# Predictions of a model fitted to DFT for real and hypothetical materials (not simulated directly)

When Li5ErB8Mo4O17 (I41/a, no. 88) is calculated with ML-r²SCAN shifted to the HSE06 gap, the efficiency of an ideal solar cell 0.5 μm thick by direct absorption is 5 %.

When S14H8Cl2 (P-1) is calculated with ML-r²SCAN+rVV10 shifted to the HSE06 gap, the efficiency of an ideal solar cell 0.5 μm thick by direct absorption is 2 %.

We ran ML-r²SCAN+rVV10 shifted to the HSE06 gap on orthorhombic rubidium silver zinc telluride (RbAgZnTe$_2$) (Cmme) and found that its efficiency of an ideal solar cell 0.5 μm thick by direct absorption is 9 %.

When trigonal sodium yttrium uranium oxide (Na$_3$YU$_2$O$_9$) (P$\bar{3}$m1) is calculated with ML-r²SCAN shifted to the HSE06 gap, the efficiency of an ideal solar cell 0.5 μm thick by direct absorption is 0 %.

We ran ML-r²SCAN shifted to the HSE06 gap on rhombohedral cesium potassium aluminum fluoride (Cs$_2$KAl$_3$F$_{12}$) (R$\bar{3}$m) and found that its efficiency of an ideal solar cell 0.5 μm thick by direct absorption is 0 %.

We ran ML-r²SCAN+rVV10 shifted to the HSE06 gap on C16H20NiN14S2 (P-1) and found that its efficiency of an ideal solar cell 0.5 μm thick by direct absorption is 0 %.

We ran ML-r²SCAN shifted to the HSE06 gap on Sr2Ti3O8 (C2/m) and found that its efficiency of an ideal solar cell 0.5 μm thick by direct absorption is 0 %.

We ran ML-r²SCAN+rVV10 shifted to the HSE06 gap on Cs2NaGdCl6 (P63mc) and found that its efficiency of an ideal solar cell 0.5 μm thick by direct absorption is 0 %.